# Surrogate-model predictions

With ML-r²SCAN, we obtain for rhombohedral ScTi3OsIr3Sb4 [No. 160] a cohesive energy of 5.63 eV/atom.